Estimates, from a fitted model

# ML-estimated band gap [eV]; ML-estimated volume per atom V₀ [Å³]
BaMn2S2O, 2.20 20
Bi4(SeO)3, 0.76 21
Cu1.28Ni0.72O, 1.43 11.4
Mn0.1Ca0.9S, 3.52 23
Ba2LaPd2F13, 2.72 14.9
SmBi2O4F, 2.58 15.5
Cu0.02Pb0.98Se, 0.26 29
CoGa2S4, 1.91 19.9
NaYTe2, 2.29 31
K2Sm2Sb2Se9, 1.40 29
C0.2Ir0.8SbSe, 0.84 21
tetragonal Zn3P1.92Sb0.08 (P42/nmc), 1.26 18.9
K2TiCu2Se4, 1.73 24
CsSiS2, 3.91 31
Cs2BaV2S6, 1.23 29
rhombohedral PrSbTe3 (R-3m), 0.39 32
CsTcO4, 3.77 21
K0.04Na0.96Ge3P3, 2.07 23
Lu4TiP2S6O7, 2.14 17.1
Fm-3m Na2TlPdF6, 2.25 14.8
PtI2, 1.66 32
Yb0.9Ce0.1S, 0.91 23
Sr2In0.95TaSc0.05O6, 4.08 13.4
KLi2Sb, 1.49 26
SrScS3Au, 2.15 21
Ba2W0.98Te0.02O5, 3.83 15.3
Sr0.98Eu0.02Sc12O19, 5.84 11.8
CrCdMo2RuO10, 1.59 13.7
Mg2Ga2Te5, 1.64 30
V3Bi0.99B0.01Pb3O12, 2.51 14.8
Ag0.95H0.05ScO2, 3.89 13.6
K3Na5Sn4As6, 0.77 28